Formula; Space group; System; Theory; Remark; Result
Sr₂P₂Se₆; P2₁/c, no. 14; -; ML-HSE06; -; high-frequency dielectric constant ε∞ 5.50
KTl₂CrCs₈; P2/m, no. 10; -; ML-HSE06; -; estimated bandgap 0.00 eV
a-Fe₄₈Ni₃₄Hf₁₈; -; -; ML-r²SCAN; a learned potential made the glass; mass density (ρ) 10.03 g/cm³
Ga₂GeTe; I4̄2d, no. 122; chromium substituting for gallium; ML-r2SCAN+rVV10 with HSE06 band edges; further charges may be stable; charge-state transition level (0/−1) referenced to the VBM 0.59 eV
Rh₂AlGe₂; P3̄m1, no. 164; (022̄1) surface; an ML model of the study of adsorption in HSE06 (starting from r2SCAN+rVV10's structures); -; oxygen adsorption energy calculated with the HSE06 hybrid functional 0.12 eV
monolayer MoSSe (Se side down) on TiC(100); -; -; ML-r2SCAN+rVV10; -; work per unit area to rigidly separate the interface 0.45 J m⁻²
interface of SrGeO₃ with KₓNa₁₋ₓSbO₃ (x = 0.5) on SrTiO₃(001); -; -; an ML model of a dielectric-dependent hybrid + SOC; this method failed a lab check; conduction band offset ΔEc (positive if lower in SrGeO₃) -0.42 eV
I4/mcm Mo5Si3(101) on Pnma Na2S5(011); -; -; ML-r2SCAN+rVV10; this method failed a lab check; W_sep 2.82 J m⁻²
Sc₂SiO₅; P1̄, no. 2; (010) surface; ML-r²SCAN; -; IP 6.84 eV
GaAs; P63mc; Cr on Ga's site; ML-HSE06; further charges may be stable; charge-state transition level (0/−1) referenced to the VBM 0.62 eV
AlF3; Cmcm; Si on Al's site, in the growth that favours it most; ML-r2SCAN with HSE06 band edges; further charges may be stable; formation energy for EF in the middle of the band gap -0.04 eV
interface of AlₓGa₁₋ₓAs (x = 0.375) with InₓAl₁₋ₓP (x = 0.5625) on GaAs(110); -; -; ML-HSE06 + SOC; this method failed a lab check; valence band offset ΔEv (positive if lower in In₀.₅₆₂₅Al₀.₄₃₇₅P) 0.47 eV
Gd₂ZnO₄; C2/m, no. 12; -; ML-r²SCAN; -; high-frequency dielectric constant ε∞ 3.99
NaSrP; P63cm; Ti on Sr's site; ML-HSE06; further charges may be stable; charge-state transition level (0/−1) referenced to the VBM 1.98 eV
ordered Mg₀.₂₅Cd₀.₇₅P₂; C222, no. 21; temperature: 300; ML-r2SCAN+rVV10; -; lattice contribution to the thermal conductivity at room temperature (directional average, single isotope per element, r2SCAN + BTE) 4.1 W/(m·K)
Mg₁₂Ga₁₁Si₂P₂₃; Pm, no. 6; -; ML-r²SCAN; -; bulk modulus 73 GPa
MoFeNi; C2/m; -; ML-r²SCAN; -; intrinsic resistivity at 300 K 31.6 μΩ·cm
ScZn₁₂/Si(100), with segregated Mo; -; -; ML-r2SCAN with HSE06 band edges; this method failed a lab check; n-SBH 0.35 eV
Sc2MnRh3; Cmmm; -; ML-PBEsol; -; ΔEf -0.65 eV/atom
orthorhombic Si₂CN₄(100)/NaCl-type LiI(100), fit 2; -; -; ML-r2SCAN+rVV10 with HSE06 band edges; -; valence band offset ΔEv (positive if lower in LiI) -1.23 eV
Ni(001) on a PbF₂(111) substrate; -; -; ML-r2SCAN+rVV10 with HSE06 band edges; -; n-SBH 2.37 eV
VTeF2; I41/amd; -; ML-r2SCAN+U; -; ΔEf -2.05 eV/atom
crystalline BeCr on an amorphous HfSiO₄ substrate, interfacial oxygen 7 nm⁻²; -; -; ML-r²SCAN; a learned potential made the glass; unrelaxed Wad 1.49 J m⁻²
Ag3GaSiO5; C2/c; -; ML-r²SCAN; -; εs 9.9